Learned estimates of DFT results for possibly hypothetical materials (not simulated directly).

crystal, space group, case, functional, remark, result
orthorhombic ordered Mg0.5Cd0.5Se, Pna21, Se-on-Cd antisite (SeCd), ML-HSE06 hybrid DFT, further charges may be stable, donor level (0/1+) above E_v 0.73 eV
tetragonal Bi2O6W, P42/mnm, (101) surface, ML-r2SCAN meta-GGA, -, IP 5.72 eV